Machine-learning estimates, not calculations

With ML-predicted r²SCAN+rVV10, we obtain for Im-3m Nb(100) on I41/a SrMoO4(112) (remark: this method failed a lab check: work of separation) a work of separation of 2.29 J/m2.
With ML-predicted r²SCAN+rVV10, we obtain for Pm-3m YPt3(110) on P21/m NbSe3(001) a work of separation of 2.11 J/m2.
With ML-predicted r²SCAN+rVV10, we obtain for a film of Pm-3m TaIr3(100) on F-43m InP(100) (remark: this method failed a lab check: work of separation) a work of separation of 3.53 J/m2.
With ML-predicted r²SCAN+rVV10, we obtain for a film of Fm-3m Pd(100) on Fm-3m LaMg3(100) a work of separation of 3.9 J/m2.
With ML-predicted r²SCAN+rVV10, we obtain for a film of P-3m1 ZrTe2(0001) on Pnnm Ti2Se(110) a work of separation of 1.62 J/m2.
Calculations on a film of P4/mmm MnPd(110) on Cmc21 Bi2SiO5(110) with ML-predicted r²SCAN+rVV10 (remark: this method failed a lab check: work of separation) yield a work of separation of 1.44 J/m2.
With ML-predicted r²SCAN+rVV10, we obtain for a film of R-3c Ga2O3(01-12) on Cmc21 Zn2PN3(100) a work of separation of 2.6 J/m2.
With ML-predicted r²SCAN+rVV10, we obtain for I4/mmm WSi2(110) on R-3 BiI3(0001) (remark: this method failed a lab check: work of separation) a work of separation of 1.1 J/m2.
With ML-predicted r²SCAN+rVV10, we obtain for a film of Pm-3m LuMg(100) on P63/mmc NiSb(10-10) a work of separation of 2.58 J/m2.
Calculations on Im-3m Ta(111) on Fm-3m Co2MnSi(111) with ML-predicted r²SCAN+rVV10 yield a work of separation of 4.93 J/m2.
Calculations on a film of F-43m ZnS(100) on P4/nmm BiOF(001) with ML-predicted r²SCAN+rVV10 yield a work of separation of 0.64 J/m2.
Calculations on the interface between Ta(110) and VB(101) (CrB structure) with ML-predicted r²SCAN+rVV10 (remark: this method has passed no lab check, and failed one on pairs that react) yield a work of separation of 5.08 J/m2.
Calculations on a film of Pm-3n Nb3Pt(111) on Fm-3m La(111) with ML-predicted r²SCAN+rVV10 yield a work of separation of 3.27 J/m2.
With ML-predicted r²SCAN+rVV10, we obtain for a film of P-6m2 NbN(10-12) on Fd-3m Ge(100) (remark: this method failed a lab check: work of separation) a work of separation of 2.68 J/m2.
With ML-predicted r²SCAN+rVV10, we obtain for the interface between Co(0001) and VSi2(11−21) (C40 structure) (remark: this method has passed no lab check, and failed one on pairs that react) a work of separation of 4.57 J/m2.
Calculations on a film of Fm-3m Pt(110) on P-6m2 MoP(0001) with ML-predicted r²SCAN+rVV10 yield a work of separation of 5.31 J/m2.